the Li2S(110)/AlInAs2(100) [zincblende (110)] interface was studied in ML-r2SCAN+rVV10 with HSE06 band edges, where its band offset VBM(Li2S) − VBM(AlInAs2) equals -2.32 eV.

Within ML-r2SCAN+rVV10 with HSE06 band edges, the BaTe3(100)/BaHCl(101) interface is found to have a band offset VBM(BaTe3) − VBM(BaHCl) of 1.33 eV.

Within ML-r2SCAN+rVV10 with HSE06 band edges, the CuGaTe2(110)/RbDyS2(10-11) interface (remark: 4f levels left out) is found to have a band offset VBM(CuGaTe2) − VBM(RbDyS2) of 1.50 eV.

Within ML-r2SCAN+rVV10 with HSE06 band edges, the CaAgAs(10-10)/LiCoO2(10-14) interface is found to have a band offset VBM(CaAgAs) − VBM(LiCoO2) of 2.65 eV.

Within ML-r2SCAN+rVV10 with HSE06 band edges, the CsCuO(110)/cubic BN(110) interface is found to have a band offset VBM(CsCuO) − VBM(BN) of 3.68 eV.

P-4m2 CdZnTe2(100) [zincblende (110)] on Fm-3m PbSe(100) was studied in ML-r2SCAN+rVV10 with HSE06 band edges, where its band offset VBM(CdZnTe2) − VBM(PbSe) equals -0.26 eV.

the Na2Te(111)/CaGa4O7(100) interface was studied in ML-r2SCAN+rVV10 with HSE06 band edges, where its band offset VBM(Na2Te) − VBM(CaGa4O7) equals 1.69 eV.

Within ML-r2SCAN+rVV10 with HSE06 band edges, the MgS(100)/Rh2S3(100) interface is found to have a band offset VBM(MgS) − VBM(Rh2S3) of -1.38 eV.

the CuAlSe2(101)/CaZn2P2(0001) interface was studied in ML-r2SCAN+rVV10 with HSE06 band edges, where its band offset VBM(CuAlSe2) − VBM(CaZn2P2) equals -0.67 eV.

Within ML-r2SCAN+rVV10 with HSE06 band edges, F-43m AlSb(110) on P2/c GdTaO4(001) (remark: 4f levels left out) is found to have a band offset VBM(AlSb) − VBM(GdTaO4) of 4.19 eV.

Within ML-r2SCAN+rVV10 with HSE06 band edges, the MgCl2(0001)/NiCl2(0001) interface is found to have a band offset VBM(MgCl2) − VBM(NiCl2) of -0.80 eV.

Within ML-r2SCAN+rVV10 with HSE06 band edges, the PbF2(110)/cubic ZnS(110) interface is found to have a band offset VBM(PbF2) − VBM(ZnS) of -1.91 eV.